According to ML-DFT-r2SCAN, Zn2Ge3O8 (P3, no. 143) has a bulk modulus K of 166 GPa.